Surrogate-model predictions

According to estimated r2SCAN+rVV10, YTaO4(010) (P2/c) on a Cu2HgSiSe4(010) (Pmn2_1) substrate has a W_sep of 0.27 J/m².

According to estimated r2SCAN+rVV10, the interface between Li(110) and O-terminated PdCoO2(0001) (remark: this method has passed no lab check, and failed one on pairs that react) has a W_sep of 5.26 J/m².

According to estimated r2SCAN+rVV10, SiS2(010) (Ibam) on a BaWO4(001) (I4_1/a) substrate has a W_sep of 0.35 J/m².

According to estimated r2SCAN+rVV10, Pm-3m TiRe(111) on Fm-3m HgF2(111) (remark: this method failed a lab check: work of separation) has a W_sep of 4.56 J/m².

At the estimated r2SCAN+rVV10 level, Zr5Si3(0001) (P6_3/mcm) on a Hf5Ge3(0001) (P6_3/mcm) substrate shows a W_sep of 4.47 J/m².

According to estimated r2SCAN+rVV10, NiSi2(110) (Fm-3m) on a LuIr2(100) (Fd-3m) substrate has a W_sep of 3.52 J/m².

At the estimated r2SCAN+rVV10 level, Pm-3m NbIr3(110) on I4/mcm Hf2Ge(112) shows a W_sep of 5.03 J/m².

At the estimated r2SCAN+rVV10 level, Dy(0001) (P6_3/mmc) on a ZrSi(001) (Cmcm) substrate shows a W_sep of 2.77 J/m².

At the estimated r2SCAN+rVV10 level, PdSb2(110) (Pa-3) on an OsAl2(101) (I4/mmm) substrate (remark: this method failed a lab check: work of separation) shows a W_sep of 2.54 J/m².

According to estimated r2SCAN+rVV10, Fm-3m NiSi2(110) on P21/c Pd7Se2(001) has a W_sep of 2.61 J/m².

According to estimated r2SCAN+rVV10, the interface between Ru(0001) and CaSnO3(001) (remark: this method failed a lab check: a work of adhesion's change between two substrates) has a W_sep of 2.29 J/m².

At the estimated r2SCAN+rVV10 level, YB2(10-11) (P6/mmm) on an Al(110) (Fm-3m) substrate shows a W_sep of 2.38 J/m².

At the estimated r2SCAN+rVV10 level, TiAl3(001) (I4/mmm) on a Cu3Au(110) (Pm-3m) substrate shows a W_sep of 3.52 J/m².

According to estimated r2SCAN+rVV10, R32 Ni3S2(21-31) on P21/m In6S7(001) (remark: this method failed a lab check: work of separation) has a W_sep of 0.74 J/m².

According to estimated r2SCAN+rVV10, PtAs2(100) (Pa-3) on a Si(100) (Fd-3m) substrate has a W_sep of 2 J/m².

At the estimated r2SCAN+rVV10 level, LiC(101) (Immm) on a Pr2O2S(01-11) (P-3m1) substrate shows a W_sep of 0.95 J/m².

At the estimated r2SCAN+rVV10 level, VB2(10-12) (P6/mmm) on a Ga(111) (Cmce) substrate shows a W_sep of 2.97 J/m².

At the estimated r2SCAN+rVV10 level, TmMg(100) (Pm-3m) on a RbF(100) (Fm-3m) substrate (remark: this method failed a lab check: work of separation) shows a W_sep of 0.55 J/m².

According to estimated r2SCAN+rVV10, Re(10-11) (P6_3/mmc) on a PtSb(10-10) (P6_3/mmc) substrate has a W_sep of 2.88 J/m².

According to estimated r2SCAN+rVV10, SrRuO3(010) (Pnma) on a Cu2ZnGeSe4(001) (I-42m) substrate (remark: this method failed a lab check: work of separation) has a W_sep of 1.3 J/m².

At the estimated r2SCAN+rVV10 level, KPrS2(0001) (R-3m) on a CaSO4(100) (Cmcm) substrate shows a W_sep of 0.4 J/m².

According to estimated r2SCAN+rVV10, Pmmn Ag3Sn(100) on Pm-3m HfRu(100) has a W_sep of 2.97 J/m².

According to estimated r2SCAN+rVV10, NdTe(100) (Fm-3m) on an OsAs2(101) (Pnnm) substrate (remark: this method failed a lab check: work of separation) has a W_sep of 1.83 J/m².

According to estimated r2SCAN+rVV10, CaSnO3(01-12) (R-3) on an AgAlO2(10-10) (P6_3/mmc) substrate has a W_sep of 0.75 J/m².